{"formula": "TiV7", "sg": "Im-3m", "xc": "ML-DFT (r2SCAN)", "B_0 [GPa]": 138}
{"formula": "Ti2RhPd3Al2", "sg": "P3m1", "xc": "ML-DFT (r2SCAN)", "B_0 [GPa]": 171}
{"formula": "HfLu2B6", "sg": "P6/mmm", "xc": "ML-DFT (r2SCAN)", "B_0 [GPa]": 206}
{"formula": "Y4Ga3Fe8B4Au", "sg": "Cmcm", "xc": "ML-DFT (PBEsol)", "B_0 [GPa]": 147}